Estimated by a model fitted to DFT

According to estimated r2SCAN, selenium interstitial migration in zinc blende AlAs (F-43m) (q=+2) has a migration barrier of 1.41 eV.

At the surrogate r2SCAN level, migration of the Sc_Si–V_Si pair in 3C-SiC (F-43m) (q=-2) shows a migration barrier of 3.9 eV.

At the surrogate HSE06 level, boron interstitial migration in orthorhombic YF3 (Pnma) (q=-1) shows a migration barrier of 1.15 eV.

According to ML-estimated r2SCAN, W migration by the interstitial mechanism in In2O3 (Ia-3) (bixbyite, charge +4) has a migration barrier of 1.77 eV.

According to ML-estimated r2SCAN, Pd migration by the interstitial mechanism in LiTaO3 (R3c) (rhombohedral, charge 0) has a migration barrier of 0.77 eV.

At the ML-predicted r2SCAN level, migration of the Be_Zr–V_Zr pair in monoclinic ZrO2 (P21/c) (q=-6) shows a migration barrier of 1.88 eV.

According to ML-estimated r2SCAN, migration of the Nb_B–V_B pair in zinc blende BAs (F-43m) (q=-1) has a migration barrier of 3.84 eV.